Estimates, from a fitted model

Answer: the room-temperature ML-estimated bulk modulus of MgAl3H11 is 27.0 GPa. Answer: the room-temperature ML-estimated bulk modulus of SrLa2In2O7 is 119 GPa.